Surrogate-model predictions

Q: What does ML-r2SCAN+rVV10 give for a cubic TiRu(100)/orthorhombic RuAs2(010) junction (remark: this method failed a lab check: work of separation)?
A: The interface separation energy is 3.36 J/m².

Task: estimate the ML-r2SCAN+rVV10 result for Pnma Ca2Sn(100) on Pcca BiGaO3(100).
Answer: interface separation energy 1.59 J/m²

Q: What does ML-r2SCAN+rVV10 give for CoAl(110) on IrO2(101) (rutile structure) (remark: this method has passed no lab check, and failed one on pairs that react)?
A: The work of interfacial separation per unit area is 3.57 J/m².

Q: What does ML-r2SCAN+rVV10 give for Fm-3m TbTe(100) on F-43m GaN(100) (remark: this method failed a lab check: work of separation)?
A: The interface separation energy is 2.81 J/m².

Task: estimate the ML-r2SCAN+rVV10 result for a TiSi2(001) [Fddd]/tetragonal Ag2BaGeS4(110) junction (remark: this method failed a lab check: work of separation).
Answer: interface separation energy 1.35 J/m²

Q: What does ML-r2SCAN+rVV10 give for CuPd(110)/SiO2(101) (α-cristobalite structure) (remark: this method failed a lab check: a work of adhesion's change between two substrates)?
A: The work of interfacial separation per unit area is 0.35 J/m².

Task: estimate the ML-r2SCAN+rVV10 result for Pm-3m ScPt3(111) on P63/mmc Nb2AlC(0001).
Answer: interface separation energy 5.12 J/m²

Q: What does ML-r2SCAN+rVV10 give for an orthorhombic SrHfO3(010)/cubic PbTiO3(110) junction?
A: The interface separation energy is 1.6 J/m².

Task: estimate the ML-r2SCAN+rVV10 result for a tetragonal V8N(100)/δ-UO3(110) junction (remark: this method failed a lab check: work of separation).
Answer: interface separation energy 3.61 J/m²

Q: What does ML-r2SCAN+rVV10 give for a cubic Cs2SnCl6(111)/rhombohedral Bi2GeTe4(0001) junction?
A: The interface separation energy is 0.21 J/m².

Task: estimate the ML-r2SCAN+rVV10 result for a rhombohedral Bi3Se4(0001)/tetragonal Ta2B(101) junction.
Answer: interface separation energy 2.97 J/m²

Task: estimate the ML-r2SCAN+rVV10 result for a cubic TiRu(110)/body-centered tetragonal In(001) junction.
Answer: interface separation energy 2.74 J/m²

Q: What does ML-r2SCAN+rVV10 give for a hexagonal MnTe(10-10)/cubic FeSi(110) junction?
A: The interface separation energy is 1.27 J/m².

Task: estimate the ML-r2SCAN+rVV10 result for a cubic YPd3(100)/WC-type MoP(0001) junction.
Answer: interface separation energy 4.21 J/m²

Q: What does ML-r2SCAN+rVV10 give for a tetragonal Nb4N5(100)/hexagonal Be(10-11) junction?
A: The interface separation energy is 2.41 J/m².

Q: What does ML-r2SCAN+rVV10 give for a cubic CoAl(110)/orthorhombic YSi(001) junction?
A: The interface separation energy is 2.65 J/m².

Q: What does ML-r2SCAN+rVV10 give for Ag(111) on Mo-ended Mo3Si(110) (A15 structure) (remark: this method has passed no lab check, and failed one on pairs that react)?
A: The work of interfacial separation per unit area is 2.71 J/m².

Task: estimate the ML-r2SCAN+rVV10 result for I4/mcm Mo5Si3(100) on Im-3m V(110).
Answer: interface separation energy 5.09 J/m²

Q: What does ML-r2SCAN+rVV10 give for Ag(111)/Si2N2O(110) (sinoite structure) (remark: this method failed its lab check)?
A: The work of interfacial separation per unit area is 1.17 J/m².

Q: What does ML-r2SCAN+rVV10 give for a tetragonal Mo3B2(100)/hexagonal V2AlC(0001) junction?
A: The interface separation energy is 5.41 J/m².

Task: estimate the ML-r2SCAN+rVV10 result for a bcc Ta(110)/trigonal ZrSe2(0001) junction (remark: this method failed a lab check: work of separation).
Answer: interface separation energy 1.9 J/m²

Q: What does ML-r2SCAN+rVV10 give for a tetragonal CuAl2(110)/tetragonal NiF2(101) junction (remark: this method failed a lab check: work of separation)?
A: The interface separation energy is 1.02 J/m².

Task: estimate the ML-r2SCAN+rVV10 result for an orthorhombic Ti6Ge5(110)/bcc V(100) junction.
Answer: interface separation energy 4.33 J/m²

Q: What does ML-r2SCAN+rVV10 give for a tetragonal Zr5Te4(100)/cubic Pd3Sn(110) junction?
A: The interface separation energy is 1.72 J/m².

Task: estimate the ML-r2SCAN+rVV10 result for Na(110)/Ta-terminated TaN(10−12) (tungsten carbide structure) (remark: this method has passed no lab check, and failed one on pairs that react).
Answer: work of interfacial separation per unit area 1.45 J/m²

Task: estimate the ML-r2SCAN+rVV10 result for Ce(111)/MoSi2(101) (molybdenum disilicide structure) (remark: this method has passed no lab check, and failed one on pairs that react).
Answer: work of interfacial separation per unit area 3.28 J/m²

Task: estimate the ML-r2SCAN+rVV10 result for F-43m NiMnSb(111) on Pm-3n Mo3Ga(100).
Answer: interface separation energy 3.82 J/m²

Task: estimate the ML-r2SCAN+rVV10 result for Pm-3m CsCl(100) on I-42d CuGaSe2(110).
Answer: interface separation energy 0.46 J/m²

Task: estimate the ML-r2SCAN+rVV10 result for Cu(001)/ZnAl2O4(001) (spinel structure) (remark: this method failed a lab check: a work of adhesion's change between two substrates).
Answer: work of interfacial separation per unit area 0.99 J/m²

Task: estimate the ML-r2SCAN+rVV10 result for La(111)/MoB2(01−12) (rhombohedral MoB2 structure) (remark: this method has passed no lab check, and failed one on pairs that react).
Answer: work of interfacial separation per unit area 3.23 J/m²

Task: estimate the ML-r2SCAN+rVV10 result for a tetragonal Y2Ge2O7(001)/cubic CaO(100) junction.
Answer: interface separation energy 1.19 J/m²

Q: What does ML-r2SCAN+rVV10 give for a tetragonal W5Si3(100)/cubic V3Sb(100) junction?
A: The interface separation energy is 3.67 J/m².